None of the values below was calculated or measured; each is a machine-learned estimate of what the named method would yield. Some random noise has been added.

If ML-estimated HSE06 is used for Pt substituting for Mo and the H_i defect side by side in bulk 2H-MoS2, the resulting neutral-pair binding energy (positive when the pair is more stable than its separate neutral parts) is 2.02 eV.
Note that the ML-estimated HSE06 neutral-pair binding energy (positive when the pair is more stable than its separate neutral parts) for the Ta_i defect directly beside the Sb_Se substitutional defect in bulk 2H-WSe2 is 1.8 eV.
[ML-estimated HSE06] The association energy (energy released on pairing, with all species neutral) for a pair of adjacent defects in AlN comprising one Cl atom in place of a host N atom and an interstitial Cr atom is about 0.0 eV.
Estimated defect-pair binding energy for the Ta-on-Ge substitution immediately neighbouring one Na atom in an interstitial position in rutile GeO2 (remark: all defects neutral) (ML-estimated HSE06): 0.68 eV.
For N substituting for S and Ta at an interstitial site side by side in ZnS (F-43m), we find the ML-estimated HSE06 binding energy (separated minus paired, all defects neutral) to be 4.3 eV.
For reference, the ML-estimated HSE06 binding energy (energy released when two neutral defects form a neutral pair) for one Ga atom in place of a host Be atom as a nearest neighbour of an extra Mo atom between lattice sites in wurtzite BeO is -0.1 eV.
Turning to the P-on-N substitution with a single Sb atom replacing Al as its nearest neighbour in AlN (P63mc), the ML-estimated HSE06 defect-pair binding energy (all species neutral, positive for attraction) amounts to 1.5 eV.
If you need the defect binding energy (pair and separate parts all uncharged, positive means bound) for the first-neighbour pair formed by Pd occupying one Ga site and a single O interstitial in zinc-blende GaSb, ML-estimated HSE06 gives 0.5 eV.
If ML-estimated HSE06 is used for substitutional Ti on the Hf site with C at an interstitial site as its nearest neighbour in hafnon, HfSiO4, the resulting pair binding strength (energy by which the neutral pair lies below its separate neutral constituents) is 1.8 eV.
For one Zn atom in place of a host B atom and Sb on the B sublattice side by side in cubic BN, the neutral-pair binding energy (positive when the pair is more stable than its separate neutral parts) at the ML-estimated HSE06 level of theory is about 4.7 eV.
With ML-estimated HSE06, the binding energy (separated minus paired, all defects neutral) for substitutional Ni on the Cd site directly beside a single N atom replacing Te in zinc-blende CdTe is 1.23 eV.
Checked the ML-estimated HSE06 binding energy (neutral pair relative to its separate neutral parts, positive if bound) for the Bi-on-Hf substitution and one Co atom in an interstitial position side by side in monoclinic HfO2 and got 1.6 eV.
The predicted defect-pair binding energy (all species neutral, positive for attraction) for GaAs containing substitutional B on the Ga site and one Si atom in place of a host As atom as nearest neighbours, using ML-estimated HSE06, is 0.2 eV.
Based on ML-estimated HSE06, the pair binding energy (energy of the isolated neutral defects minus that of the neutral pair) for Br occupying one O site and the Mo-on-Ge substitution on neighbouring sites in rutile GeO2 is estimated at 2.4 eV.
For the nearest-neighbour pair of an adsorbed N atom and one Ru atom adsorbed on the sheet in monolayer MoS2, the ML-estimated HSE06 binding energy (separated minus paired, all defects neutral) is 3.2 eV.
In this work, the pair stabilization energy (energy saved by combining two neutral defects into a neutral complex) for a pair of adjacent defects in GaN (P63mc) comprising Cl on the N sublattice and substitutional Zn on the Ga site at the ML-estimated HSE06 level is 3.9 eV.
The ML-estimated HSE06 data give the binding energy (cost of moving the two defects far apart, all species neutral) for the centre in ZnTe resulting from the capture of an extra Ru atom between lattice sites by the Zn monovacancy as 3.39 eV.
